Rough figures, taken from calculations and perturbed at random.

Approximate r²SCAN puts the upper bound on the migration barrier (in all three dimensions) for Ga interstitial migration in zircon-type hafnium orthosilicate (I41/amd, +1 charge state) at about 2.16 eV.
Evaluating the binding energy (positive if they attract) (between neutral defects) for a nearest-neighbor Al_Ge–Al_Ge pair in rutile germanium oxide with approximate HSE gives about 0.00 eV.
Property: work of separation; system: Imma BaAg2(011) on I-42d SiO2(100) (remark: this method failed a lab check: work of separation); approximate r2SCAN+rVV10 value: 2.76 J/m².
The entry for Fd-3m MgRh2O4(110) on P42/nmc HfO2(100) records the approximate r2SCAN+rVV10 with HSE06 band edges valence offset (film less substrate) as about 1.9 eV.
If approximate HSE is used for Cl_i at the Si/Si0.75Ge0.25(001) heterointerface (1.66×10¹⁴ cm⁻²) (remark: the alloy is an ordered stand-in), the resulting partition energy (inside Si less inside Si0.75Ge0.25) is 0.1 eV.
Approximate r²SCAN puts the migration barrier (in all three dimensions) for Pt interstitial migration in 3C-carborundum (F-43m, +2 charge state) at 2.6 eV.
Using approximate r2SCAN+rVV10 with HSE06 band edges, we find that the hole barrier for Y2SiO5(11-1) (C2/c) covered by Co2MnSi(211) (Fm-3m) (remark: this method failed a lab check: a barrier's change between two metals on one substrate) is about 4.3 eV.
For reference, the approximate r²SCAN vacancy formation energy for diffusion of the In_Al-V_Al complex in aluminium is 1.01 eV.
Checked the approximate r2SCAN+rVV10 with HSE06 band edges hole barrier for SmSF(001) (P4/nmm) covered by TbAs(100) (Fm-3m) (remark: this method failed a lab check: a barrier's change between two metals on one substrate; 4f levels left out) and got 2.43 eV.
If approximate HSE is used for a nearest-neighbor Hf_Ge–Al_Ge pair in hexagonal germanium oxide, the resulting binding energy (positive if they attract) (between neutral defects) is -0.09 eV.
The approximate HSE result for the migration barrier (along [0 0 1]) of Ge interstitial migration in α-quartz silicon dioxide (P3221, +2 charge state) is 0.03 eV.
In this work, the hole barrier from the lower sheet into the upper for monolayer MoSeS stacked on monolayer In2Se3-oct (remark: this method failed a lab check: barrier for holes) at the approximate r2SCAN+rVV10 with HSE06 band edges level is about -0.20 eV.
At the approximate r²SCAN level, the upper bound on the migration barrier (in all three dimensions) for Ta migration by the interstitial mechanism in La2O3 (P-3m1, hexagonal, charge +5) is 2.62 eV.
Entry for a Σ27(115) grain boundary in Cu with C in hole 1 and S for its roomy atom: approximate r2SCAN (Ansatz, relaxing) segregation energy per defect = -0.9 eV.
In this work, the binding energy (positive if they attract) (vanadium_Si(-1) + v_C(-1) → vanadium_Si–v_C(-2)) for a C-site vacancy next to a vanadium-on-Si substitution in 4H-carborundum (P63mc) at the approximate HSE level is 2.79 eV.
This section concerns Cl as an interstitial at the interface of Si0.5Ge0.5 on Si(110) (1.19×10¹⁴ per cm²) (remark: the alloy is an ordered stand-in), whose energy relative to the main interface site (as an interstitial, in the interface) in approximate r²SCAN is about 0.01 eV.
